Values estimated by a neural network (not first-principles results)

Within ML-r2SCAN, AlPdY6 (R-3, no. 148) is found to have a transverse speed of sound of 2.2 km/s. Co9Sb2Zr (P4/mmm, no. 123) was studied in ML-r2SCAN, where its transverse speed of sound equals 2.8 km/s. Zn4In4IrRh7 (Pmma) was studied in ML-r2SCAN, where its transverse speed of sound equals 2.5 km/s. Ag5Al4In (P4/mmm, no. 123) was studied in ML-r2SCAN, where its transverse speed of sound equals 1.7 km/s. Within ML-r2SCAN, Ge2LuZn6 (P6/mmm, no. 191) is found to have a transverse speed of sound of 2.1 km/s. Al2MgPd2Zr (P2/m, no. 10) was studied in ML-r2SCAN, where its transverse speed of sound equals 2.9 km/s. HfIN (P31m, no. 157) was studied in ML-r²SCAN+rVV10, where its transverse speed of sound equals 1.9 km/s. C2H5LiS (P21/c, no. 14) was studied in ML-r²SCAN+rVV10, where its transverse speed of sound equals 2.1 km/s. SiTiZr (P4/nmm, no. 129) was studied in ML-r2SCAN, where its transverse speed of sound equals 3.9 km/s. FePdS2 (R-3m, no. 166) was studied in ML-r2SCAN, where its transverse speed of sound equals 2.5 km/s. Within ML-r2SCAN, Co8Ni8Sc6Si7 (Fm-3m, no. 225) is found to have a transverse speed of sound of 3.9 km/s. Within ML-r2SCAN, MnCoRh2 (P4/mmm) is found to have a transverse speed of sound of 3.0 km/s.